Values estimated by a neural network for materials that may not exist (not first-principles results):

| Compound | Symmetry | Theory | Formation energy [eV/atom] |
|---|---|---|---|
| monoclinic Rb$_2$SiSe$_2$S | C2/m, no. 12 | ML-r2SCAN+rVV10 | -1.2 |
| trigonal Mo$_3$WTa$_2$ | P$\bar{3}$m1, no. 164 | ML-r²SCAN | -0.2 |